Machine-learned estimates follow: all values approximate what the named method would give, and none is a calculation or measurement. Some random noise has been added.

Within surrogate r2SCAN, the segregation energy (best interface site versus semiconductor bulk, negative values favour pile-up) for the Al interstitial at the Si(111) face beneath a layer of Ir (remark: an idealized interface) comes to -3.4 eV.
Going by surrogate HSE06, the pairing energy (isolated neutral defects minus neutral pair, positive if bound) for Si (Fd-3m) containing Pd substituting for Si and Ge on a host lattice site as nearest neighbours should be 0.0 eV.
System: the complex formed when an interstitial Pd atom joins the dopant-decorated vacancy SnV in Si; functional: surrogate HSE06; attachment energy (one extra neutral interstitial joining a neutral cluster, positive if bound): 2.99 eV.
The value we adopt for the surrogate HSE06 trap binding energy (last interstitial only, all species neutral, positive if trapped) of an interstitial Cr atom held at the vacancy-centred Sb2V cluster in Ge (Fd-3m) is 2.3 eV.
Note that the surrogate r2SCAN separation energy per unit area (after relaxation, impurity kept on the side that minimizes the energy) for the Rh(001)/LiNbO3(11-20) (lithium niobate structure) junction incorporating H at 0.45 monolayer coverage (remark: not checked against measurements) is about 0.81 J/m2.
Surrogate r2SCAN+rVV10 predicts the work of separation after relaxation for the Ag(001)-on-Ta-ended Ta2AlC(0001) (211 MAX structure) interface carrying 5.1 atoms/nm² of N (remark: this method has passed no lab check, and failed one on pairs that react) to be 2.1 J/m².
